Estimates, from a fitted model

Table. ML-estimated high-frequency dielectric constant.
TlMn2Cl4N: 3.85
LiAlS2: 4.00
Ge0.2Sn0.8Se: 15.8
Sr0.7Ca0.3LaAlO4: 3.95
NdAsS4: 5.9
Fe0.17Zr0.98Ge0.02Se2: 11.4
Cd2GeS4: 5.4
orthorhombic VTlSe4 (Cmcm): 9.0
Zn0.89Fe0.11S: 5.5
Co4CeP12: 21.5
Sr6Dy6S17: 5.4
Cd2Al4Sr7As2P8: 8.1
MnBi0.05Sb1.95Te4: 30.3
Gd2Co2O7: 7.3
GeP2S6: 5.2
BaCsF3: 2.14
DyNbS4: 8.6
KCdIn3F12: 2.15
cubic RbGeF3 (Pm-3m): 2.39
Te0.59Se0.41: 17.6
Sm2NiO4: 4.67
Fe2Ba3Se2S4: 5.9
LaFe3O6: 5.2
CuTb2O4: 5.9